Formula & Theory & Remark & Estimated energy gap excluding band tails [eV] \\
\hline
a-As25Sb24S51 (at.%) & ML-r2SCAN+D3 & a learned potential made the glass & 1.8 \\